A fitted model's guesses for known or invented materials

With ML-r²SCAN, we obtain for Pd<sub>3</sub>Ca<sub>2</sub>S<sub>2</sub> (10-11) (R-3m) a workfunction of 3.38 eV.

Calculations on SrRhNpO<sub>6</sub> (P-31c) with ML-GW (G0W0 from r²SCAN) yield an estimated E<sub>g</sub> of 1.43 eV.

Calculations on Sr<sub>3</sub>Ga<sub>2</sub>As<sub>4</sub> (C2/c) with ML-r²SCAN and r²SCAN+rVV10 yield an ε(0) of 17.1.

With ML-r²SCAN+rVV10 with HSE06 band edges, we obtain for 1L ZrS<sub>3</sub> in contact with Ir(100) (remark: this method failed a lab check) a φ<sub>Bn</sub> of 0.29 eV.

With ML-HSE, we obtain for interstitial O in Al2GeO5 (Pnma) (remark: further charges may be stable) a (+/0) defect level above the top of the valence band of 1.68 eV.

Calculations on the boron–aluminum anti-site defect pair in Al<sub>2</sub>Ag<sub>4</sub>B<sub>2</sub>Te<sub>8</sub>S (P-1) (charge: 0) with ML-r²SCAN yield an E<sub>f</sub> (close antisite pair) of 1.18 eV.

With ML-r²SCAN, we obtain for RbUSbS6 (P41) an enthalpy of formation of -1.01 eV per atom.

Calculations on a neutral O vacancy defect in Lu<sub>15</sub>YO<sub>16</sub>Se<sub>8</sub> (Cm) (O-rich) with ML-r²SCAN yield a formation energy E<sub>f</sub> of 6.75 eV.